Output of a DFT surrogate for known or invented materials (not calculations):

| crystal | functional | remark | gate threshold voltage shift [V] |
|---|---|---|---|
| a-SiO2/a-HfO2 interface with HfO_x interlayer (Hf dose 3.6×10¹⁴ cm⁻²) | ML-r²SCAN | a learned potential made the glass; this method failed a lab check; the HfO2 is largely crystalline | -0.171 |
| amorphous SiO2/HfO2 with an oxide layer of 75% Nb and 25% La | ML-r²SCAN | a learned potential made the glass; this method failed a lab check; the HfO2 is largely crystalline | -0.280 |